crystal & space group & method & ion-clamped dielectric constant \\
\hline
cubic VZnIO$_6$ & P2$_1$3 & ML-HSE06 hybrid DFT & 4.2 \\
orthorhombic HGe$_2$N$_3$ & Cmc2$_1$ & ML-r2SCAN meta-GGA & 4.4 \\
monoclinic Sr$_3$Bi$_2$O$_6$ & P2$_1$ & ML-r²SCANh & 3.8 \\
monoclinic Na$_3$ZrO$_4$ & P2/c & ML-r2SCAN meta-GGA & 3.4 \\
triclinic VRe$_2$Se$_4$ & P1 & ML-HSE06 hybrid DFT & 14 \\
trigonal Pb$_2$TeCl$_2$ & P-3m1 & ML-HSEsol & 7.5 \\
KAg2SbS4 & I-42m & ML-HSE06 hybrid DFT & 5.4 \\
orthorhombic Ag$_3$InHfO$_5$ & Cmc2$_1$ & ML-r2SCAN meta-GGA & 5.3 \\